# ML estimates (not simulated directly)

With ML-r2SCAN+rVV10, we obtain for amorphous SiO2-B2O3-La2O3 (molar ratio 69.3:19.6:11.1) (remark: a learned potential made the glass) a Young's modulus of 55 GPa.

Calculations on NaGe3N4 (Aea2) with ML-r2SCAN meta-GGA yield an energy of formation of -0.25 eV per atom.